Surrogate-model predictions for known or invented materials.

compound & symmetry & case & functional & remark & result \\
\hline
ZnV2O6 (10-1) grown on AlN (11-20) & - & - & ML-r²SCAN+rVV10 with HSE06 band edges & - & valence offset (film less substrate) -1.12 eV \\
Al0.75In0.25P–InSb heterointerface, pseudomorphic on GaAs(001) & - & - & ML-HSE06+SOC & this method failed a lab check & hole barrier from the first layer into the second -2.13 eV \\
Ru & P63/mmc & dilute Zn solute & ML-r²SCAN & - & heat of solution from its element 0.47 eV \\
Bi0.5La0.5ScO3–NaTaO3 heterointerface, pseudomorphic on La0.5Y0.5ScO3(001) & - & - & an ML model of a dielectric-dependent hybrid+SOC & this method failed a lab check & electron barrier from the first layer into the second -0.53 eV \\
Ge5Te24S71 glass (at.%) & - & - & ML-r²SCAN+rVV10 & a learned potential made the glass & Young's modulus 13.2 GPa \\
Y2CoSn & P4/mmm & - & ML-r²SCAN & - & plasma frequency 3.60 eV \\
monolayer BiOBr supported on PtTe & - & - & ML-r²SCAN+rVV10 & - & unrelaxed work of separation 0.24 J/m² \\
KC3O4N3 & P21/m & - & ML-r²SCAN & - & formation energy -0.36 eV/atom \\
BaSO4 (001) (baryte structure) covered by Cu3Au (111) & - & - & ML-r²SCAN+rVV10 & this method failed a lab check & work of separation 0.45 J/m² \\
P-4m2 AlGaAs2(112) [zincblende (110)] on P63mc CdS(10-10) & - & - & ML-r²SCAN+rVV10 with HSE06 band edges & - & valence offset (film less substrate) 1.17 eV \\
Mg2Ge2AsP3 & C2 & - & ML-r²SCAN & - & hole mass 0.44 m_e \\
BeSiAsP & Cc & O incorporated on the As sublattice & ML-r²SCAN with HSE06 band edges & further charges may be stable & transition level above valence band (0/-1) 1.30 eV \\
Ca4SbNO & Cmcm & - & ML-r²SCAN+rVV10 & without LO-TO splitting & highest zone-center phonon frequency 513 cm-1 \\
Ba4Cu2P21 & Ama2 & - & ML-r²SCAN & - & bulk modulus 42.3 GPa \\
YIn on SiGe(001) & - & - & ML-r²SCAN with HSE06 band edges & this method failed a lab check & electron barrier 0.33 eV \\
Ra3(TeSe3)2Cl2 & C2 & - & ML-r²SCAN+D4 & without LO-TO splitting & highest zone-center phonon frequency 239 cm-1 \\